Machine-learning estimates, not calculations

TiTe$_{2}$(0001)/Ga$_{3}$PO$_{7}$(11$\bar{2}$0) / ML-r2SCAN+rVV10 (remark: this method failed a lab check: work of separation) / work of separation: 0.26 J/m^2
Tb(10$\bar{1}$0)/Ti$_{3}$SiC$_{2}$(0001) / ML-r2SCAN+rVV10 / work of separation: 3.63 J/m^2
Bi(0001)/VIr$_{3}$(111) / ML-r2SCAN+rVV10 / work of separation: 1.62 J/m^2
Sn(100)/Y$_{3}$Ge$_{4}$(001) / ML-r2SCAN+rVV10 / work of separation: 1.37 J/m^2
LuIr$_{2}$(100)/Ta$_{2}$C(0001) / ML-r2SCAN+rVV10 / work of separation: 5.11 J/m^2
TaAs(001)/hexagonal CdSe(10$\bar{1}$0) / ML-r2SCAN+rVV10 (remark: this method failed a lab check: work of separation) / work of separation: 1.3 J/m^2
Im-3m Na(110) on P63/mmc Tb(10-10) / ML-r2SCAN+rVV10 / work of separation: 0.84 J/m^2
Co$_{2}$Si(001)/InS(010) / ML-r2SCAN+rVV10 (remark: this method failed a lab check: work of separation) / work of separation: 2.35 J/m^2